Estimated by a model fitted to DFT

surrogate r²SCAN+rVV10 gives NbPd$_{3}$ (112) grown on YB$_{6}$ (111) an interface separation energy of 3.4 J m⁻².
surrogate r²SCAN+rVV10 predicts that Ce (111) in contact with BeO (11$\bar{2}$0) (remark: this method failed a lab check: a work of adhesion's change between two substrates) has a work of interfacial separation per unit area of 1.06 J m⁻².
surrogate r²SCAN+rVV10 gives PdTe (10$\bar{1}$0) grown on LaCuOSe (102) (remark: this method failed a lab check: work of separation) an interface separation energy of 0.56 J m⁻².
surrogate r²SCAN+rVV10 predicts that Al (001) in contact with C49-structured TiSi$_{2}$ (111) (remark: this method has passed no lab check, and failed one on pairs that react) has a work of interfacial separation per unit area of 1.9 J m⁻².
surrogate r²SCAN+rVV10 gives ScSi (111) grown on Hf$_{3}$AlN (001) an interface separation energy of 2.38 J m⁻².
surrogate r²SCAN+rVV10 gives ThN (100) grown on Cs$_{2}$SnCl$_{6}$ (111) (remark: this method failed a lab check: work of separation) an interface separation energy of 1.94 J m⁻².
surrogate r²SCAN+rVV10 gives TiC (100) grown on ErMg (110) an interface separation energy of 2.63 J m⁻².
surrogate r²SCAN+rVV10 gives Ta$_{5}$B$_{6}$ (010) grown on MgPd (111) an interface separation energy of 3.78 J m⁻².
surrogate r²SCAN+rVV10 predicts that LaOBr (001) grown on ScF$_{3}$ (110) has an interface separation energy of 0.61 J m⁻².
surrogate r²SCAN+rVV10 predicts that PtGe$_{2}$ (110) grown on MnPt (001) has an interface separation energy of 3.15 J m⁻².
surrogate r²SCAN+rVV10 gives Sn (110) grown on AlB$_{2}$ (0001) an interface separation energy of 1.34 J m⁻².
surrogate r²SCAN+rVV10 predicts that P4mm PbTiO3(210) on Cmc21 BaZnF4(010) has an interface separation energy of 0.9 J m⁻².
surrogate r²SCAN+rVV10 gives Ti$_{5}$Si$_{3}$ (0001) grown on SrSn$_{2}$As$_{2}$ (0001) an interface separation energy of 2.02 J m⁻².
surrogate r²SCAN+rVV10 predicts that CuAu(101) on Li3PO4(010) (lithiophosphate structure) (remark: this method failed a lab check: a work of adhesion's change between two substrates) has a work of interfacial separation per unit area of 0.59 J m⁻².
surrogate r²SCAN+rVV10 gives Au (110) grown on CsH (110) (remark: this method failed a lab check: work of separation) an interface separation energy of 1.2 J m⁻².
surrogate r²SCAN+rVV10 gives SrS (100) grown on SiC (110) (F$\bar{4}$3m) an interface separation energy of 0.71 J m⁻².
surrogate r²SCAN+rVV10 gives Ni$_{2}$Si (001) grown on MgGeAs$_{2}$ (001) (remark: this method failed a lab check: work of separation) an interface separation energy of 2.14 J m⁻².
surrogate r²SCAN+rVV10 gives Cu$_{3}$Sn (100) grown on MgAg (111) an interface separation energy of 1.84 J m⁻².
surrogate r²SCAN+rVV10 predicts that Ni$_{3}$Sn$_{4}$ (100) grown on Pd$_{7}$Se$_{4}$ (110) has an interface separation energy of 2.91 J m⁻².
surrogate r²SCAN+rVV10 gives Sr$_{2}$Nb$_{5}$O$_{9}$ (001) grown on ScPd$_{3}$ (100) an interface separation energy of 2.19 J m⁻².
surrogate r²SCAN+rVV10 gives VN (100) grown on Co$_{2}$MnSn (110) an interface separation energy of 2.7 J m⁻².
surrogate r²SCAN+rVV10 gives C2/c ZrMo2O8(001) on Fm-3m LaN(100) an interface separation energy of 1.07 J m⁻².
surrogate r²SCAN+rVV10 predicts that BaAgP (10$\bar{1}$0) grown on InAs (100) has an interface separation energy of 1.13 J m⁻².
surrogate r²SCAN+rVV10 gives TiGe$_{2}$ (111) grown on Li$_{2}$Te (111) (remark: this method failed a lab check: work of separation) an interface separation energy of 0.44 J m⁻².